Throughout this document, values are a machine-learned model's estimates of what the named functional would produce, not calculations or measurements. Some random noise has been added.

For an interstitial tantalum atom at the boundary between Si(100) and a film of Pt (remark: an idealized interface), the best-site segregation energy (interface minus semiconductor interior) at the ML-estimated r2SCAN meta-GGA level of theory is -2.8 eV.
When the Li_i defect in the interfacial region of Re/Si(111) (remark: an idealized interface) is treated with ML-estimated r2SCAN meta-GGA, the segregation energy per atom (most stable interface position minus a position inside the semiconductor) is -0.6 eV.
Next is substitutional sulfur on the Si site at the plane of contact between Zr2Si and Si(111) (remark: an idealized interface), where ML-estimated r2SCAN meta-GGA puts the interface segregation energy (lowest-energy interface site minus semiconductor bulk site) at -2.12 eV.
In the case of one vanadium atom in an interstitial position located at the Si(100)/Hf5Ge3 boundary (remark: an idealized interface), the segregation energy (final minus initial energy as the dopant leaves the semiconductor interior for the best interface site) from ML-estimated r2SCAN meta-GGA is about -2.65 eV.
The entry for the TaNi2Ga/Si(110) heterointerface hosting a single nickel interstitial (remark: an idealized interface) records the ML-estimated r2SCAN meta-GGA interfacial segregation energy (energy at the preferred interface site, taking the semiconductor interior as zero) as about -1.33 eV.
Within ML-estimated r2SCAN meta-GGA, the best-site segregation energy for an interface between Bi and Si(111) containing beryllium occupying one Si site (remark: an idealized interface) comes to about -1.32 eV.
Within ML-estimated r2SCAN meta-GGA, the best-site segregation energy for the SrGe/Si(110) interface with magnesium on a host lattice site (remark: an idealized interface) comes to -2.2 eV.
If you need the interface segregation energy (referenced to the dopant inside the semiconductor, negative if the best interface site attracts it) for substitutional nitrogen on the Si site located at the Si(110)/CoSi2 (fluorite type) boundary (remark: an idealized interface), ML-estimated r2SCAN meta-GGA gives about -1.4 eV.
Modelling a single molybdenum interstitial at the interface that Si(110) forms with RhSi (remark: an idealized interface) with ML-estimated r2SCAN meta-GGA, one finds that the interfacial dopant segregation energy is -2.23 eV.
Evaluating the dopant segregation energy (best interface site relative to the semiconductor interior, negative if the interface is preferred) for the palladium interstitial at the Si(100) face beneath a layer of a-Ga0.7La0.3O1.5 (remark: an idealized interface; a learned potential made the glass) with ML-estimated r2SCAN meta-GGA gives -0.31 eV.
Applied to bismuth occupying one Si site at the plane of contact between a-Sn0.6Zn0.4O1.6 and Si(100) (remark: an idealized interface; a learned potential made the glass), ML-estimated r2SCAN meta-GGA gives the solute segregation energy (energy with the dopant at its preferred interface site less that with it in the semiconductor) as -1.9 eV.
In the case of selenium substituting for Si where a-Ho2Si2O7 meets Si(100) (remark: an idealized interface; a learned potential made the glass), the dopant segregation energy (best interface site relative to the semiconductor interior, negative if the interface is preferred) from ML-estimated r2SCAN meta-GGA is about -1.5 eV.
This section concerns germanium on the Si sublattice at the junction of YB2 and Si(111) (remark: an idealized interface), whose segregation energy in ML-estimated r2SCAN meta-GGA is 0.0 eV.
Question: For the W/Si(111) interface with a substitutional aluminum atom (remark: an idealized interface), what is the segregation energy (energy change on moving the dopant from inside the semiconductor to its most stable interface site) in ML-estimated r2SCAN meta-GGA? Answer: -1.32 eV.
We report the ML-estimated r2SCAN meta-GGA interfacial segregation energy for an interstitial oxygen atom at the Si(111) face beneath a layer of Ru (hcp) (remark: an idealized interface) as -0.1 eV.
Using ML-estimated r2SCAN meta-GGA, we find that the best-site segregation energy for the copper interstitial at an interface site in the Ta2AlC/Si(111) stack (remark: an idealized interface) is -1.6 eV.
The segregation energy per atom (most stable interface position minus a position inside the semiconductor) obtained with ML-estimated r2SCAN meta-GGA for a substitutional sulfur atom at the SiGe(110) face beneath a layer of Ti (remark: an idealized interface) is about -3.3 eV.
The interface segregation energy (referenced to the dopant inside the semiconductor, negative if the best interface site attracts it) that ML-estimated r2SCAN meta-GGA assigns to one antimony atom in place of a host Si atom at the interface of Si(110) with an overlayer of HfGa3 (remark: an idealized interface) is -1.29 eV.
